Neural-network predictions for possibly hypothetical materials (not first-principles results):

[ML-HSE06] SrPbW2O8 (I-4): reflectance below the gap = 0.109
[ML-r²SCAN] Ca4H4Ir3Au (Cmcm): permittivity at 633 nm (ε2) = 10.9